Estimates, from a fitted model

For each compound: ML-estimated linear coefficient of thermal expansion [10⁻⁶ K⁻¹]; ML-estimated room-temperature thermal conductivity [W/m·K]
Al1 Mo2 O2 Ti1 = 8 5.1
Ge1 In1 Mg1 Ni1 = 18 38
C2 Hf3 Si1 = 7.7 29
Ti₆Si₁.₉₆C₀.₀₄B = 10 25
Al4 Si1 Sn4 = 12 14
C2 Cr2 Ru1 Ti1 = 8 14
C1 Ca1 Si2 Sr1 = 12 4.0
Ag1 Eu1 S4 Sn1 = 10 0.9
CuSi₀.₃Ge₂P₂.₇ = 8 5.7
TiSiP2W2 = 7.6 13
Ba1 N1 Ti1 V1 = 10 4.7
Gd1 H1 O8 W2 = 10 2.9
C8 Ge1 N6 = 15 9
DyO13 = 24 1.4
B6 Sb1 = 5.1 48
Hf₃.₈Ge₀.₂ [Pm3̄n, No. 223] = 7.1 14
Al1 La3 O6 [Cmc2₁, No. 36] = 9 2.8
Ho2 O5 S1 Tb2 = 9 3.5
Al0.93B0.07N = 4.6 19
CeCu2Si0.32Ge1.68 = 15 17
Cu2 O4 Ru1 [Fd3̄m, No. 227] = 8.0 4.7
Ti₀.₀₃Ta₀.₉₇B₁.₉₂ = 6.6 69
Al1 Eu1 Ge1 = 15 3.3
Ce2Bi2O7 [Fd-3m] = 10 2.6
Al1 Te1 Zr2 = 10 17
Dy5 Sb2 Sn2 = 12 6.7
Br1 O1 [P2₁/c, No. 14] = 46 2.1
Sn1 Ti3 = 12 9
Hf1 Lu1 O6 P1 = 5.4 4.3
Ba₀.₈₅Sr₀.₁₅O = 16 1.3
Au1 Co1 Sb1 = 14 16
Ho2 O7 Zr2 = 9 1.9